Output of a DFT surrogate for known or invented materials (not simulated directly):

We ran ML-r2SCAN on Hf₅FeIr₂ (P4̄m2) and found that its bulk modulus is 161 GPa.

When CsRb₂MnO₄ (I4̄2m) is calculated with ML-r²SCAN+U, the bulk modulus is 34.7 GPa.

When NaAgMo2N4 (R-3m) is calculated with ML-r²SCAN+rVV10, the bulk modulus is 169 GPa.

We ran ML-r²SCAN+rVV10 on K₃Ta₃W₁₃S₃₂ (Cm) and found that its bulk modulus is 40.0 GPa.